Estimated by a model fitted to DFT

[estimated r2SCAN+rVV10] BaZrN2(001) [P4/nmm] on KErS2(0001) [R-3m]: work of separation = 0.3 J/m2